Note: every value here is a machine-learned estimate of the named method's result; none was calculated or measured. Some random noise has been added.

The ML-r2SCAN data give the solute segregation energy (energy with the dopant at its preferred interface site less that with it in the semiconductor) for interstitial Zr in the interfacial region of WGe2/Ge(111) (remark: an idealized interface) as -2.4 eV.
What does ML-r2SCAN give for the best-site segregation energy of an interstitial Cr atom at the plane of contact between YSb and Si(001) (remark: an idealized interface)? -1.3 eV.
The segregation energy (minimum dopant energy over interface sites minus its energy within the semiconductor) obtained with ML-r2SCAN for a single Ru interstitial at the interface of TiPt3 on Si(110) (remark: an idealized interface) is about -1.9 eV.
Within ML-r2SCAN, the interface segregation energy for an interface between V3Si and SiGe(001) containing a single Sc interstitial (remark: an idealized interface) comes to -1.87 eV.
With ML-r2SCAN, the interfacial segregation energy (energy at the preferred interface site, taking the semiconductor interior as zero) for the NiSi (MnP type)/SiGe(110) interface with substitutional Sn on the Si site (remark: an idealized interface) is -0.2 eV.
The ML-r2SCAN prediction for the dopant segregation energy of Na at an interstitial site at the interface that Ge(001) forms with amorphous Zr0.8Sc0.2O1.9 (remark: an idealized interface; a learned potential made the glass) is -2.8 eV.
For reference, the ML-r2SCAN segregation energy (best interface site versus semiconductor bulk, negative values favour pile-up) for an interstitial Ni atom in the interfacial region of RhO2/SiGe(001) (remark: an idealized interface) is about -1.4 eV.
We report the ML-r2SCAN solute segregation energy (energy with the dopant at its preferred interface site less that with it in the semiconductor) for Zn occupying one Si site at the buried interface of amorphous Mg0.8Al0.2O1.1-covered Si(001) (remark: an idealized interface; a learned potential made the glass) as -0.16 eV.
The ML-r2SCAN prediction for the best-site segregation energy (interface minus semiconductor interior) of Ga substituting for Si at the interface of Si(110) with an overlayer of CuS2 (remark: an idealized interface) is -1.2 eV.
Modelling an interstitial S atom where Au meets Si(110) (remark: an idealized interface) with ML-r2SCAN, one finds that the best-site segregation energy (interface minus semiconductor interior) is -1.8 eV.
For the minimum segregation energy (interface minus semiconductor interior, at the most favourable site) of Li at an interstitial site at the junction of amorphous Sc0.8Y0.2O1.5 and Si(001) (remark: an idealized interface; a learned potential made the glass), ML-r2SCAN yields about -2.0 eV.
Method: ML-r2SCAN; property: dopant segregation energy (best interface site relative to the semiconductor interior, negative if the interface is preferred); structure: the Fe_i defect at the plane of contact between AuCu (relaxed from COD 9004223) and Ge(110) (remark: an idealized interface); value: -2.0 eV.
With ML-r2SCAN, the dopant segregation energy (best interface site relative to the semiconductor interior, negative if the interface is preferred) for the Hf5Ga3/SiGe(110) heterointerface hosting interstitial Ta (remark: an idealized interface) is -3.08 eV.
System: substitutional As at the interface of HfGe on Si(110) (remark: an idealized interface); functional: ML-r2SCAN; segregation energy (dopant energy at the best interface site minus that inside the semiconductor): -0.9 eV.
